ML estimates for real and hypothetical materials (not calculations):

When a film of Ca(001) on β-NaFeO2-structured LiGaO2(010) is calculated with ML-r²SCAN+rVV10 with HSE06 band edges, the electron barrier is 0.62 eV.

When a film of Bi(0001) on ilmenite-structured ZnTiO3(0001) is calculated with ML-r²SCAN+rVV10 with HSE06 band edges, the electron barrier is 2.25 eV.

When a film of CuZn(110) on B-type pentoxide-structured Ta2O5(100) is calculated with ML-r²SCAN+rVV10 with HSE06 band edges, the electron barrier is 0.56 eV.

When Pt(111) on BN(0001) (layered boron nitride structure) is calculated with ML-r²SCAN+rVV10 with HSE06 band edges, the electron barrier is 4.15 eV.